Output of a DFT surrogate for known or invented materials (not first-principles results)

We ran ML-HSE on LuFeCuSi4Ag2O13 [Cm] and found that its predicted band gap is 3.2 eV.

We ran ML-HSE on tetragonal VAuO$_4$ [I$\bar{4}$] and found that its predicted band gap is 3.1 eV.

When monoclinic PaCa$_2$Li$_3$S$_6$ [C2/m] is calculated with ML-HSE, the predicted band gap is 3.3 eV.

When hexagonal NiHf$_5$CO$_{11}$ [P6$_3$/mmc] is calculated with ML-DD-RSH-CAM, the predicted band gap is 3.4 eV.

We ran ML-HSE on trigonal ZnBeYGd$_{17}$O$_{29}$ [P3] and found that its predicted band gap is 5.0 eV.

When monoclinic Mo$_3$FeSc$_3$PuF$_{27}$ [P2$_1$/c] is calculated with ML-HSE, the predicted band gap is 1.7 eV.

When triclinic Fe$_8$Mn$_4$H$_{13}$SeN$_3$ [P$\bar{1}$] is calculated with ML-HSE, the predicted band gap is 1.3 eV.

When K2ZrGe2O7 [C2/c] is calculated with ML-HSE, the predicted band gap is 5.8 eV.